Within ML-DFT (r2SCAN), tetragonal CrFeSn (No. 107) is found to have a reflectance (dip in reflectance) of 47.4 %. orthorhombic Li3Mg21Al4B2Mo3 (No. 42) was studied in ML-DFT (r2SCAN), where its reflectance (dip in reflectance) equals 62.7 %. trigonal ordered Zr1.2Ti1.8Ge (No. 164) was studied in ML-DFT (r2SCAN), where its reflectance (dip in reflectance) equals 47.2 %. tetragonal Ca3YbIr9Au2 (No. 107) was studied in ML-DFT (r2SCAN), where its reflectance (dip in reflectance) equals 58.1 %. orthorhombic Y5HfIr3Au3 (No. 65) was studied in ML-DFT (r2SCAN), where its reflectance (dip in reflectance) equals 37.5 %. PdBi2 (I4/mmm) was studied in ML-r2SCAN+rVV10, where its reflectance (dip in reflectance) equals 57.4 %. Y4Sb2PTe (P2/m) was studied in ML-r2SCAN+rVV10, where its reflectance (dip in reflectance) equals 32.2 %. cubic ZrYPdSn (No. 216) was studied in ML-DFT (r2SCAN), where its reflectance (dip in reflectance) equals 40.1 %. monoclinic ScSbZn11 (No. 12) was studied in ML-DFT (r2SCAN), where its reflectance (dip in reflectance) equals 66.0 %. Within ML-DFT (r2SCAN), hexagonal NbAgSb (No. 187) is found to have a reflectance (dip in reflectance) of 43.2 %. orthorhombic Nb2ScRuGa3Si2 (No. 38) was studied in ML-DFT (r2SCAN), where its reflectance (dip in reflectance) equals 47.2 %. orthorhombic La2Zn3Ga5 (No. 72) was studied in ML-DFT (r2SCAN), where its reflectance (dip in reflectance) equals 56.8 %. hexagonal Sc2TaAs2N (No. 194) was studied in ML-r2SCAN+rVV10, where its reflectance (dip in reflectance) equals 40.9 %. Within ML-DFT (r2SCAN), triclinic Hf5Sn3Se6S4 (No. 2) is found to have a reflectance (dip in reflectance) of 31.1 %. orthorhombic Ra8In3Si12Ge (No. 47) was studied in ML-DFT (r2SCAN), where its reflectance (dip in reflectance) equals 37.7 %. Within ML-DFT (r2SCAN), orthorhombic Mg6AuSn2 (No. 71) is found to have a reflectance (dip in reflectance) of 29.6 %.